Machine-learning estimates, not calculations

ML-estimated r²SCAN+rVV10 predicts that a film of BaF2(110) on BaNb2O6(010) has a W_sep of 0.52 J/m^2.
ML-estimated r²SCAN+rVV10 predicts that a film of cubic ZnS(111)A on cubic C(110) has a W_sep of 1.56 J/m^2.
ML-estimated r²SCAN+rVV10 gives P-421m BaS3(100) on P-3m1 MgO2H2(0001) a W_sep of 0.24 J/m^2.
ML-estimated r²SCAN+rVV10 gives a film of CoPt(001) on VB2(10-11) a W_sep of 4.73 J/m^2.
ML-estimated r²SCAN+rVV10 predicts that a Pd(001) coating on La2SiO5(−101) (remark: this method failed a lab check: a work of adhesion's change between two substrates) has a W_sep of 1.17 J/m^2.
ML-estimated r²SCAN+rVV10 predicts that P42/nmc HfO2(100) on Fd-3m Ge(111) has a W_sep of 1.16 J/m^2.
ML-estimated r²SCAN+rVV10 gives a film of Ni2In3(10-10) on V(110) a W_sep of 3.65 J/m^2.
ML-estimated r²SCAN+rVV10 gives a film of Cu3Au(100) on Sb2Te(0001) a W_sep of 1.44 J/m^2.